formula, theory, remark, valence offset (film less substrate) [eV]
KBiS2(11-20) (R-3m)/CuBr(110) (F-43m) heterojunction, ML-r²SCAN+rVV10 with HSE06 band edges, -, -0.9
HfS2(0001) (P-3m1)/Zn2SiO4(21-31) (R-3) heterojunction, ML-r²SCAN+rVV10 with HSE06 band edges, -, 0.7
Ima2 Ca2Al2O5(010) on Fm-3m PbS(110), ML-r²SCAN+rVV10 with HSE06 band edges, -, -2.2
InS(100) (Pnnm)/BaSiO3(001) (P212121) heterojunction, ML-r²SCAN+rVV10 with HSE06 band edges, -, 0.5
ThOS(001) (P4/nmm)/PbZrO3(011) (Pbam) heterojunction, ML-r²SCAN+rVV10 with HSE06 band edges, -, 0.5
P21/c Ca3WO6(001) on Fm-3m MgS(100), ML-r²SCAN+rVV10 with HSE06 band edges, -, -2.0
CaF2(111) (Fm-3m)/MnTe(10-10) (P63/mmc) heterojunction, ML-r²SCAN+rVV10 with HSE06 band edges, -, -4.8
I4/mmm Ba2ZrS4(110) on R-3c InBO3(10-14), ML-r²SCAN+rVV10 with HSE06 band edges, -, 2.0
Pnma GdScO3(001) on F-43m InP(110), ML-r²SCAN+rVV10 with HSE06 band edges, 4f levels left out, -2.0
ZnAl2O4(100) (Fd-3m)/K2PdCl6(111) (Fm-3m) heterojunction, ML-r²SCAN+rVV10 with HSE06 band edges, -, -0.2
GeO2(110) (P42/mnm)/AlPO4(0001) (P3121) heterojunction, ML-r²SCAN+rVV10 with HSE06 band edges, -, -0.2
SrS(100) (Fm-3m)/GaAs(111)B (F-43m) heterojunction, ML-r²SCAN+rVV10 with HSE06 band edges, -, -1.8